{"formula": "NbOsSe4 homobilayer", "xc": "ML-r2SCAN+rVV10", "remark": "this method failed a lab check", "work of adhesion [J/m²]": 0.366}
{"formula": "amorphous Ga–Ge–Si–S (19 at.% Ga, 28 at.% Ge, 17 at.% Si and 36 at.% S)", "xc": "ML-r2SCAN+D3", "remark": "a learned potential made the glass", "predicted energy gap excluding band tails [eV]": 1.60}
{"formula": "Ti3ScZr2B3C3", "sg": "P3m1", "case": "(11-20) facet", "xc": "ML-r2SCAN", "surface energy γ [J/m²]": 2.41}
{"formula": "WTe2(001)/RuAl2(111) contact", "xc": "ML-r2SCAN+rVV10 with HSE06 band edges", "remark": "this method failed a lab check", "electron barrier height [eV]": 0.89}
{"formula": "MnNiMgF6", "sg": "P-1", "case": "(010) facet, from the bulk band edges", "xc": "ML-r2SCAN+U", "ionization potential (IP) [eV]": 6.79}
{"formula": "Au12Al18Sc5", "sg": "C2/c", "xc": "ML-r2SCAN", "G [GPa]": 52}
{"formula": "amorphous Zr58Ta29Al13 oxide", "xc": "ML-r2SCAN+rVV10", "remark": "a learned potential made the glass", "formation energy E_f [eV/atom]": -3.41}
{"formula": "Cu3Sn8O19", "sg": "Pmma", "xc": "ML-r2SCAN, quasi-harmonic to first order", "r2SCAN-calculated average linear thermal expansivity at T = 300 K [ppm/°C]": 4.7}
{"formula": "Cr2Ag5F12", "sg": "C2/m", "xc": "ML-r2SCAN+U", "remark": "without LO-TO splitting", "maximum zone-center phonon frequency (no LO-TO splitting) [1/cm]": 559}
{"formula": "ThH2-type Pt2Si(112)–Sr(001) interface", "xc": "ML-r2SCAN+rVV10", "remark": "this method failed a lab check", "interfacial work of separation [J/m²]": 2.45}
{"formula": "CoSi2(110)/hexagonal MoS2(0001) contact", "xc": "ML-r2SCAN+rVV10 with HSE06 band edges", "remark": "this method failed a lab check", "electron barrier height [eV]": 0.64}
{"formula": "FeMnAs4S12", "sg": "C2/c", "xc": "ML-r2SCAN+U and HSE06", "static dielectric constant κ": 11.1}
{"formula": "NiNb5", "sg": "Cmmm", "xc": "ML-r2SCAN", "predicted band gap [eV]": 0.00}
{"formula": "H-terminated diamond(110)/NbSi2 interface", "xc": "ML-r2SCAN with HSE06 band edges", "remark": "this method failed a lab check", "electron barrier height [eV]": 4.90}
{"formula": "Pm-3m LaPd3(110) on C2/m Ga2O3(100)", "xc": "ML-r2SCAN+rVV10", "remark": "this method failed a lab check", "interfacial work of separation [J/m²]": 1.32}
{"formula": "scheelite LLF", "case": "V_F^{0}, F-rich conditions", "xc": "ML-r2SCAN", "E_form [eV]": 7.16}
{"formula": "F-43m ScAuSn(110) on R3m MoS2(0001)", "xc": "ML-r2SCAN+rVV10 with HSE06 band edges", "valence band step from MoS2 to ScAuSn [eV]": 0.98}
{"formula": "TiN(001) on La2O3(0001) (A-type sesquioxide structure)", "xc": "ML-r2SCAN+rVV10 with HSE06 band edges", "electron barrier height [eV]": 1.27}
{"formula": "amorphous Sb13As13Te74", "xc": "ML-r2SCAN with HSE06's shift", "remark": "a learned potential made the glass; this method failed a lab check", "predicted optical band gap (Tauc) [eV]": 0.54}
{"formula": "Si(111)/AuGa interface", "xc": "ML-r2SCAN", "specific interface energy γi [J/m²]": 0.65}
{"formula": "WRh2VTi", "sg": "P21/m", "xc": "ML-r2SCAN", "predicted band gap [eV]": 0.00}
{"formula": "Cu2Au2TiS4", "sg": "P42/mcm", "xc": "ML-r2SCAN+rVV10", "G [GPa]": 17.6}
{"formula": "Y2GeTe7", "sg": "Cmm2", "xc": "ML-PBEsol", "room-temperature resistivity [uOhm cm]": 36.6}
{"formula": "Ti2Ga2Ni3PdPt4", "sg": "Cmmm", "case": "(110) surface", "xc": "ML-r2SCAN", "r²SCAN adsorption energy of H [eV]": -0.62}
{"formula": "Ag4Ca2K2Cs13H23", "sg": "P-3m1", "xc": "ML-HSE06", "predicted band gap [eV]": 3.09}
{"formula": "Hf2MgCaO6", "sg": "R-3", "case": "(01-12) facet", "xc": "ML-r2SCAN", "ionization potential (IP) [eV]": 6.03}
{"formula": "NiCo2Hf", "sg": "P4/mmm", "xc": "ML-r2SCAN", "predicted band gap [eV]": 0.00}
{"formula": "C5H6BrNO4S", "sg": "P21/c", "case": "temperature: 300", "xc": "ML-r2SCAN", "mean κ_lat at 300 K with no phonon–isotope scattering (r2SCAN phonon BTE) [W/m-K]": 1.09}
{"formula": "LaAg3Al4O12", "sg": "Im-3", "xc": "ML-r2SCAN", "G [GPa]": 131}
{"formula": "1L-α-In2Se3 (tetrahedral In down) supported on PdBi2", "xc": "ML-r2SCAN+rVV10", "unrelaxed work of separation W_sep [J/m²]": 0.32}
{"formula": "GaYS3", "sg": "C2/m", "case": "T/K = 300", "xc": "ML-r2SCAN", "κ_lat without phonon-isotope scattering [W/m-K]": 5.0}
{"formula": "Zn in Al at 650 K", "xc": "ML-r2SCAN", "grain boundary segregation free energy [eV]": -0.16}